HfNb₂As (Cmcm) was studied in ML-DFT-r2SCAN, where its worst-axis resistivity scaling figure of merit ρ_0 × λ equals 23.1 ×10⁻¹⁶ Ω m². ordered Zr₀.₅Ti₀.₅In (I4/mmm) was studied in ML-DFT-r2SCAN, where its product of resistivity and mean free path equals 21.5 ×10⁻¹⁶ Ω m². RaNiMn₂O₆ (P6₃/mmc) (at 300 K) was studied in ML-r²SCAN+U, where its mode-heat-capacity-weighted average anharmonic linewidth as a percentage of frequency equals 1.01. Within ML-r²SCAN+SOC, Cs3TlO3 (I41) is found to have a spin splitting of the conduction band of 0.0 meV. Within ML-r²SCAN+rVV10, antifluorite Mg₂Si(110) on a cubic BaS(100) substrate is found to have an interface dipole Δ of 1.74 eV. Within ML-r²SCAN shifted to the HSE06 gap, K₂MgSi₃O₈ (P1) is found to have a direct-transition absorption onset at α = 1 × 10⁴ cm⁻¹ of 6.81 eV. Im-3m Li(110) on I41/amd Sn(100), fit 3 was studied in ML-r²SCAN+rVV10, where its CPD equals -0.79 eV. Within ML-DFT-HSE06, Sr₄BiI₅ (C2/m) is found to have a predicted direct gap E_g^dir of 1.97 eV. Within ML-DFT-r2SCAN, Ti₄Ni₃Zn₂ (C2/m) is found to have a worst-axis resistivity scaling figure of merit ρ_0 × λ of 28.2 ×10⁻¹⁶ Ω m². Within ML-DFT-r2SCAN, HoCuAl (R32) is found to have a v_F,rms of 3.50 ×10⁵ m/s. EuCu₂Hg₂Te₂I₂Br₂ (Pmma) was studied in ML-r²SCAN+rVV10 shifted to the HSE06 gap, where its predicted energy difference ΔE (absorption onset minus band gap) equals 0.152 eV. Na₂SrNiF₆ (R3) was studied in ML-r²SCAN+U shifted to the HSE06 gap, where its n_o(589 nm) equals 1.44. Within ML-DFT-r2SCAN, HfAg2Zn4 (I4/mmm) is found to have an ε_2^inter(1.25 eV) of 28.2. NaLa₂NbO₆ (P2₁/c) was studied in ML-DFT-r2SCAN, where its high-frequency edge of the phonon DOS equals 726 cm^-1. C₆H₁₂Cl₄N₂O₂Ga (P-1) was studied in ML-r²SCAN+SOC, where its VB spin-splitting coefficient α equals 0.0000 eV Å. Within ML-r²SCAN+rVV10, sodium tetrachlorogallate (NaGaCl₄) (Pnma) is found to have a m*_h,∥c of 8.7 m_e. Tm₂H₆Pt₃C₃O₁₂ (P-1) was studied in ML-DFT-HSE06 (remark: 4f levels left out), where its predicted band gap in the presence of spin-orbit coupling equals 2.86 eV. Within ML-DFT-r2SCAN, Sr₃Al₃NbSi₂Se₁₄(02-21) surface (P321) is found to have a filled surface-state position with respect to the VB maximum of 0.405 eV. Within ML-DFT-r2SCAN, Li3Mg2Al13Pt6 (P21212) is found to have a worst-axis resistivity scaling figure of merit ρ_0 × λ of 41.3 ×10⁻¹⁶ Ω m². MnIn₄SnS₈ (R3m) was studied in ML-DFT-r2SCAN, where its bulk modulus (K) equals 67 GPa. BaSrCuNiGe2 (C2/m) was studied in ML-DFT-r2SCAN, where its L* value equals 72.7. Zr₂TaW₆ (C2/m) was studied in ML-DFT-r2SCAN, where its spectral reflectance R(λ) at 650 nm equals 58.5 %. Within ML-DD-r²SCANH with spin-orbit coupling, RaLa₂O₄ (Pnma) is found to have a difference between the lowest direct and fundamental band gaps (E_dir − E_g) in DD-r2SCANH of 0.009 eV. Y₃Ga₈Si₁₆ (P4/mnc) was studied in ML-DFT-r2SCAN, where its shear wave velocity equals 3.38 km/s. The (001) surface of Mn4Co5Al (P4/mmm) was studied in ML-DFT-r2SCAN, where its isotropic part of the surface stress tensor (positive for tension) equals 1.26 N/m. amorphous B56Al27Si17 oxynitride with 50% N was studied in ML-r²SCAN+rVV10 (remark: a learned potential made the glass), where its ⟨CN_cation⟩ equals 3.50. Within ML-DFT-r2SCAN, Mn₄SiAl₅ (C2/m) is found to have a volume per atom of 14.1 Å³/atom. Within ML-r²SCAN+rVV10 shifted to the HSE06 gap, C₃H₄Ti₄Na₂O₇ (C2/c) is found to have a long-wavelength index of refraction of 2.30. TlGa₂BiO₆ (C2/m) was studied in ML-DFT-r2SCAN, where its E(VB) − E(VB−1) equals 0.390 eV. GdO(NO3) (Pcca) was studied in ML-r²SCAN+rVV10 and r²SCAN, where its Fröhlich electron-phonon coupling parameter for holes equals 6.0. Sr₂YSbO₆ (P2₁/c) was studied in ML-r²SCAN with independent particles and HSE06's gap, where its V_d equals 48.0. Ca₄Zn₄Ga₅Ni₃Pd₄ (P4/mmm) was studied in ML-DFT-r2SCAN, where its maximum plasma frequency equals 4.71 eV.